Wherever a method is named below, the value is a machine-learned estimate of what it would give, not a calculation or measurement. Some random noise has been added.

ML-r²SCAN predicts the interface segregation energy for O at an interstitial site at the interface that SiGe(001) forms with ZrSi<sub>2</sub> (C49) (remark: an idealized interface) to be about -1.10 eV.
This section concerns the W interstitial where VSi<sub>2</sub> (CrSi2 type) meets Si(110) (remark: an idealized interface), whose segregation energy (best interface site versus semiconductor bulk, negative values favour pile-up) in ML-r²SCAN is about -3.25 eV.
System: the Pd/Si(110) heterointerface hosting W at an interstitial site (remark: an idealized interface); functional: ML-r²SCAN; dopant segregation energy: -2.0 eV.
In the case of the vanadium interstitial placed at the CoSi<sub>2</sub> (fluorite type)-on-SiGe(001) interface (remark: an idealized interface), the segregation energy per dopant atom from ML-r²SCAN is about -3.98 eV.
We report the ML-r²SCAN segregation energy (best interface site versus semiconductor bulk, negative values favour pile-up) for substitutional Bi on the Ge site placed at the PdSi-on-Ge(111) interface (remark: an idealized interface) as about -1.5 eV.
Question: For In at a site normally held by Ge at the buried interface of PtIn<sub>2</sub>-covered Ge(001) (remark: an idealized interface), what is the dopant segregation energy in ML-r²SCAN? Answer: -0.8 eV.
Estimated dopant segregation energy for interstitial Ni placed at the Ru (hcp)-on-Ge(111) interface (remark: an idealized interface) (ML-r²SCAN): about -0.80 eV.
The ML-r²SCAN functional places the bulk-to-interface segregation energy for P at a site normally held by Si at an interface site in the Rh<sub>3</sub>Se<sub>8</sub>/Si(001) stack (remark: an idealized interface) at -0.7 eV.
For one S atom in place of a host Si atom at the Si(110) face beneath a layer of ZrSi (remark: an idealized interface), ML-r²SCAN gives the interface segregation energy as about -2.6 eV.
ML-r²SCAN | Mg occupying one Si site at the boundary between Si(001) and a film of Ti<sub>5</sub>Sn<sub>3</sub> (remark: an idealized interface) | dopant segregation energy | -2.69 eV
The ML-r²SCAN value of the interfacial segregation energy (energy at the preferred interface site, taking the semiconductor interior as zero) for the a-Mg<sub>0.8</sub>Al<sub>0.2</sub>O<sub>1.1</sub>/Si(001) heterointerface hosting P substituting for Si (remark: an idealized interface; a learned potential made the glass) is -0.39 eV.
